Values estimated by a neural network for possibly hypothetical materials (not first-principles results):

| Crystal | Space group | System | Method | Defect formation energy [eV] |
|---|---|---|---|---|
| vanadium telluride (VTe₂) | C2/m | neutral tellurium vacancy defect (Va_{Te}), Te-rich limit | ML-r2SCAN+rVV10 | 1.31 |
| GeTiN2 | P4/mmm | neutral Ti vacancy, Ti-rich | ML-r2SCAN meta-GGA | 2.53 |
| thallium magnesium indium sulfide (Tl₂MgIn₂S₅) | Cm | neutral sulfur vacancy defect (Vac_{S}), S-rich limit | ML-r2SCAN meta-GGA | 1.97 |
| CaGa₂GeS₆ | P3 | neutral sulfur vacancy defect (Vac_{S}), S-rich limit | ML-r2SCAN meta-GGA | 1.44 |
| ScV₃Ru₄ intermetallic | Cm | neutral vanadium vacancy defect (Va_{V}), V-rich limit | ML-r2SCAN meta-GGA | 2.17 |
| Na2BeSnSe4 | I-4 | neutral Na vacancy, Na-rich | ML-r2SCAN+rVV10 | 3.00 |
| K₄Sn₃Si₁₆B₄ | P-43n | neutral silicon vacancy defect (Vac_{Si}), Si-rich limit | ML-r2SCAN meta-GGA | 2.48 |
| Y5PtSb2 | Pnma | neutral Pt vacancy, Pt-rich | ML-r2SCAN meta-GGA | 3.88 |
| Tm₂IrAl₃ intermetallic | Cm | neutral aluminum vacancy defect (Vac_{Al}), Al-rich limit | ML-r2SCAN meta-GGA | 2.01 |
| yttrium gadolinium titanium oxide (YGdTi₂O₇) | Imma | neutral oxygen vacancy defect (Vac_{O}), O-rich limit | ML-r2SCAN meta-GGA | 5.45 |
| cobalt vanadium oxide (Co₃V₈O₂₄) | P-1 | neutral oxygen vacancy defect (Va_{O}), O-rich limit | ML-r2SCAN meta-GGA | 1.04 |
| PdCu9Al8 | R-3m | neutral Cu vacancy, Cu-rich | ML-r2SCAN meta-GGA | 0.13 |
| MgLa2Cu2O6 | I4/mmm | neutral La vacancy, La-rich | ML-r2SCAN meta-GGA | 10.55 |
| La7ScCo4Cu4O24 | P21/c | neutral O vacancy, O-rich | ML-r2SCAN meta-GGA | 1.30 |
| V₅Rh₃ intermetallic | P-4m2 | neutral vanadium vacancy defect (Va_{V}), V-rich limit | ML-r2SCAN meta-GGA | 2.15 |
| cobalt manganese oxide (Co₃Mn₅O₁₆) | Cm | neutral cobalt vacancy defect (Vac_{Co}), Co-rich limit | ML-r2SCAN+U | 6.35 |